Machine-learning estimates, not calculations

Formula  Method  Remark  Result
As(0001)/Bi3Se4(0001)  ML-r2SCAN+rVV10  -  interface separation energy 0.2 J/m²
K2Se(111)/cubic ZrO2(111)  ML-r2SCAN+rVV10  -  interface separation energy 0.3 J/m²
HfH2(101)/MgGeP2(110)  ML-r2SCAN+rVV10  this method failed a lab check: work of separation  interface separation energy 1.6 J/m²
VTc(100)/SnO2(100)  ML-r2SCAN+rVV10  this method failed a lab check: work of separation  interface separation energy 3.9 J/m²
SrTl(100)/Ba2BiSbO6(01-12)  ML-r2SCAN+rVV10  this method failed a lab check: work of separation  interface separation energy 0.7 J/m²
Fm-3m NaCl(100) on I4/mmm Ba2ZrO4(001)  ML-r2SCAN+rVV10  -  interface separation energy 0.4 J/m²
Ti2N(110)/CoF2(110)  ML-r2SCAN+rVV10  this method failed a lab check: work of separation  interface separation energy 2.6 J/m²
AlB2(10-12)/Sr(0001)  ML-r2SCAN+rVV10  -  interface separation energy 2.1 J/m²
TaN(10-10) [P-6m2]/YbIn(111)  ML-r2SCAN+rVV10  -  interface separation energy 1.7 J/m²
Cu(001) deposited on Pd-ended delafossite-type PdCoO2(0001)  ML-r2SCAN+rVV10  this method has passed no lab check, and failed one on pairs that react  work of interfacial separation per unit area 4.4 J/m²
Ru(0001)/HfW2(111)  ML-r2SCAN+rVV10  -  interface separation energy 6 J/m²
Ti6Ge5(010)/YMg(110)  ML-r2SCAN+rVV10  -  interface separation energy 2.5 J/m²
Ti6Ge5(011)/RbYS2(10-14)  ML-r2SCAN+rVV10  this method failed a lab check: work of separation  interface separation energy 1.1 J/m²
P2/c InTaO4(010) on I222 Ag2BaSnS4(001)  ML-r2SCAN+rVV10  -  interface separation energy 0.6 J/m²
I4/mmm La2BiO2(103) on I4/mmm TiH2(101)  ML-r2SCAN+rVV10  -  interface separation energy 1.2 J/m²
LaNi2(100)/WC(10-11)  ML-r2SCAN+rVV10  -  interface separation energy 3.6 J/m²